amorphous Ti39Ge36La25 oxide was studied in ML-r2SCAN with HSE06's shift (remark: a learned potential made the glass; this method failed a lab check), where its estimated optical band gap (Tauc) equals 4.5 eV.

Within ML-r2SCAN with HSE06's shift, Ga₀.₂₉Si₀.₂Sb₀.₀₅Te₀.₄₆ glass (remark: a learned potential made the glass; this method failed a lab check) is found to have an estimated optical band gap (Tauc) of 0.9 eV.

Ge₀.₇₉Sb₀.₁₂Te₀.₀₉ glass was studied in ML-r2SCAN with HSE06's shift (remark: a learned potential made the glass; this method failed a lab check), where its estimated optical band gap (Tauc) equals 0.3 eV.

Within ML-r2SCAN with HSE06's shift, amorphous Mg33Al32Si31Fe4 oxide (remark: a learned potential made the glass; this method failed a lab check) is found to have an estimated optical band gap (Tauc) of 5.3 eV.